# Learned estimates of DFT results for possibly hypothetical materials

## Ti2Ga on AlN(000-1)
ML-r²SCAN with HSE06 band edges results
remark: this method failed a lab check
electron Schottky barrier: 1.19 eV

## intermetallic Ca2MgRh2 [C2/m, monoclinic]
ML-r²SCAN results
estimated energy gap: 0.00 eV

## ScTa3N6 [Cm]
ML-HSE results
ion-clamped dielectric constant: 9.2

## intermetallic Pd2HfIn [Fm-3m, cubic], Pd and Hf on each other's sites, charge: 0
ML-r²SCAN results
close anti-site pair energy: 1.41 eV

## YGe2NbO8 [I-4m2], interstitial H
ML-r²SCAN with HSE06 band edges results
remark: further charges may be stable
E(0/-1) - E_VBM: 4.49 eV

## amorphous Zr0.69La0.31O0.884N0.64
ML-r²SCAN+rVV10 results
remark: a learned potential made the glass
elastic modulus (E): 114 GPa

## orthorhombic LaYO3(110)/cubic Li2Te(111) stack
ML-r²SCAN+rVV10 results
remark: this method failed a lab check
work of separation: 1.04 J/m2

## Zr5GeBi3 [P6_3/mcm, hexagonal], (0001) surface plane
ML-r²SCAN results
work function: 3.41 eV